Approximate values from a learned model for known or invented materials (not calculations)

Task: estimate the ML-r2SCAN result for ZrMnIn (space group P6̄2m).
Answer: reflectance (650 nm) 53 %

Q: What does ML-r2SCAN give for VCrNi (space group P4mm)?
A: The reflectance (650 nm) is 58 %.

Q: What does ML-r2SCAN give for Hf₂PdZn₃ (space group Fmmm)?
A: The reflectance (650 nm) is 59 %.

Q: What does ML-r2SCAN give for Ni₂Cu₄As₃ (space group Amm2)?
A: The reflectance (650 nm) is 58 %.

Task: estimate the ML-r2SCAN result for Sc₃Ag₂Al₇ (space group R3̄m).
Answer: reflectance (650 nm) 59 %

Q: What does ML-r2SCAN give for La₃Cu₂Ti₉ (space group Immm)?
A: The reflectance (650 nm) is 61 %.

Q: What does ML-r2SCAN give for Mg₃Zn₂Ti₂ (space group C2/m)?
A: The reflectance (650 nm) is 60 %.

Q: What does ML-r2SCAN give for Y4Er2Be2InAu6 (space group P4/mbm)?
A: The reflectance (650 nm) is 59 %.

Task: estimate the ML-r2SCAN result for Ca₂IrSn (space group Fm3̄m).
Answer: reflectance (650 nm) 58 %

Q: What does ML-r2SCAN give for YCrSi₃ (space group P1̄)?
A: The reflectance (650 nm) is 52 %.

Task: estimate the ML-r2SCAN result for La₄Y₄Al₂RuAu (space group C2/c).
Answer: reflectance (650 nm) 57 %

Task: estimate the ML-r2SCAN result for Y₃TaNi₁₂ (space group P4/mmm).
Answer: reflectance (650 nm) 61 %

Q: What does ML-r2SCAN give for AlPd₂Ru₈ (space group Immm)?
A: The reflectance (650 nm) is 74 %.

Task: estimate the ML-r2SCAN result for PdCoGa₄ (space group Cmcm).
Answer: reflectance (650 nm) 56 %

Q: What does ML-r2SCAN give for Sr₃Ta₂Ga₃Pd₉Ru₂ (space group P6̄m2)?
A: The reflectance (650 nm) is 54 %.

Q: What does ML-r2SCAN+rVV10 give for Hf₂SbSe₂ (space group R3̄m)?
A: The reflectance (650 nm) is 36 %.